compound  method  remark  material density [g/cm3]
amorphous Ag30Ge10S28Se32  ML-r2SCAN+rVV10  a learned potential made the glass  5.39
amorphous Si65Zr14B11Ni10 oxynitride with 8% N  ML-r2SCAN+rVV10  a learned potential made the glass  2.83
amorphous tantalum silicon hafnium oxynitride (Si/(Ta+Si+Hf) = 0.11, Hf/(Ta+Si+Hf) = 0.11, N/(N+O) = 0.28)  ML-r2SCAN+rVV10  a learned potential made the glass  8.02
a-Se0.61Ta0.32In0.07  ML-r2SCAN+rVV10  a learned potential made the glass  7.75
a-B0.38Al0.28Si0.18Y0.16O1.59  ML-r2SCAN+rVV10  a learned potential made the glass  2.97
a-Ge0.43Se0.3As0.27  ML-r2SCAN+rVV10  a learned potential made the glass  4.86
a-La0.38Zr0.26Ti0.25Hf0.11O1.81  ML-r2SCAN+rVV10  a learned potential made the glass  5.90
amorphous Si68Pd23Y9 oxide  ML-r2SCAN+rVV10  a learned potential made the glass  3.21
a-In0.64Sr0.36O1.32  ML-r2SCAN+rVV10  a learned potential made the glass  5.91
amorphous C41La38Fe21 oxide  ML-r2SCAN+rVV10  a learned potential made the glass  5.14
a-Se0.79Hf0.16Te0.05  ML-r2SCAN+rVV10  a learned potential made the glass  5.45
a-Zr0.45W0.41Ti0.14O2.41  ML-r2SCAN+rVV10  a learned potential made the glass  5.49
amorphous As5Se92S3  ML-r2SCAN+rVV10  a learned potential made the glass  4.14
amorphous Fe22Co20Hf31Zr27  ML-r²SCAN  a learned potential made the glass  9.99
a-Zn0.73Al0.12Sn0.09W0.06O1.27  ML-r2SCAN+rVV10  a learned potential made the glass  5.64
a-Al0.53Si0.34P0.13O1.8  ML-r2SCAN+rVV10  a learned potential made the glass  2.59